Slide 4: CoH₂S₂ at a glance
ML-estimated highest phonon frequency: 2135 cm^-1

Exercise 4. Use the fact that the ML-estimated highest optical phonon frequency of KSe₂Tb is 175 wavenumbers.

Working with RuIrTe₄? Remember its ML-estimated highest phonon frequency is 210 cm⁻¹.